Surrogate-model predictions

## DyH2(111) grown on Ir(110)
ML-estimated r2SCAN+rVV10 results
work of separation (WoS): 3.8 J m⁻²

## PtGe2(010) grown on MoN(10-10)
ML-estimated r2SCAN+rVV10 results
work of separation (WoS): 2.6 J m⁻²